ML-HSE06 predicts that In17 N3 O21 (#1) has a predicted band gap of 1.55 eV.

ML-r2SCAN with hybrid band edges gives amorphous Sn0.7Ta0.3O2.15 on InP (remark: a learned potential made the glass; this method failed a lab check) an electron barrier of 0.37 eV.

ML-r2SCAN+rVV10 gives a-Si0.9Na0.1O1.85 (remark: a learned potential made the glass) a formation energy of -2.94 eV/atom.

ML-HSE06 predicts that Eu7Th7Sb2Se14S (R3) has a predicted band gap of 0.30 eV.

ML-HSE06 + SOC predicts that In0.625Ga0.375As/Al0.3125Ga0.6875As on GaAs0.4375Sb0.5625(110) (remark: this method failed a lab check) has a hole barrier from the first layer into the second of 0.06 eV.

ML-r2SCAN+rVV10 predicts that the (11-20) surface of CdBAsSe (R3m) has an ionization energy of 5.31 eV.

ML-r2SCAN+rVV10 gives Ag1 H8 I2 Li12 O8 P1 (#2) a mean electron effective mass of 0.57 m_e.

ML-r2SCAN gives the sodium indium phosphide Na3InP2 (#72) (T = 300 K) an isotopically pure lattice thermal conductivity of 1.09 W/(m K).

ML-r2SCAN+rVV10 gives H2 Li1 N1 (#11) a predicted band gap of 3.41 eV.

ML-r2SCAN gives the radium calcium aluminum germanide RaCaAlGe2 (#164) a shear modulus of 23.4 GPa.

ML-r2SCAN gives Y2Mg3In intermetallic (#69) a plasma frequency of 3.51 eV.

ML-r2SCAN with HSE06's shift predicts that a-Se0.5Te0.34Ga0.09In0.07 (remark: a learned potential made the glass; this method failed a lab check) has a predicted Tauc gap of 0.81 eV.

ML-r2SCAN with HSE06's shift predicts that a-Al0.84Lu0.16Ox (remark: a learned potential made the glass; this method failed a lab check) has a predicted Tauc gap of 5.65 eV.

ML-r2SCAN predicts that a-Se0.44Zr0.33Hf0.23 (remark: a learned potential made the glass) has a static dielectric constant of 19.5.

ML-r2SCAN gives Ca2 Ge2 O8(010) surface (#2) a surface energy of 0.70 J/m2.

ML-r2SCAN, averaged at 300 K, over all directions predicts that the magnesium beryllium sulfide Mg4BeS5 (#156) has a mean hole mass of 1.89 mₑ.

ML-HSE06 predicts that the Al_Ge defect in Ge1 Si1 (#216) (remark: further charges may be stable) has a transition level above valence band (0/-1) of 0.04 eV.

ML-HSE06 + SOC predicts that GaAs0.875P0.125/In0.125Al0.875P on In0.125Al0.875As(001) (remark: this method failed a lab check) has an electron barrier from the first layer into the second of -0.17 eV.

ML-r2SCAN predicts that Al2O3 with a crystalline Ta3WC4 metal gate (remark: a learned potential made the glass; this method failed a lab check) has an effective work function of 3.93 eV.

ML-r2SCAN predicts that Ti0.85B0.15 metallic glass (remark: a learned potential made the glass; the modulus is about 15% above a fully relaxed glass's) has a Young's modulus of 110 GPa.

ML-HSE06 + SOC gives Si/In0.5625Al0.0625Ga0.375P, pseudomorphic on GaAs(001) (remark: this method failed a lab check) an electron barrier from the first layer into the second of 0.71 eV.

ML-r2SCAN with HSE06 band edges predicts that the F_O defect in In6 O12 Te1 (#148) (remark: further charges may be stable) has a transition level above valence band (+1/0) of 2.88 eV.

ML-r2SCAN predicts that a (116) slab of potassium zinc fluoride K2ZnF4 (#139) (from the bulk band edges) has an ionization energy of 6.19 eV.

ML-PBEsol + SOC predicts that Bi4 Nb1 Sc6 Te4 Ti2 (#174) has a phonon-limited resistivity at 300 K of 100 μΩ cm.